Rough figures, taken from calculations and perturbed at random

* monoclinic HfO2, Li_i defect and Mg substituting for Hf side by side: approximate HSE06 (remark: the host may rearrange around Mg_Hf–Li_i(+1)) +1/-1 charge-state transition energy above the VBM 1.18 eV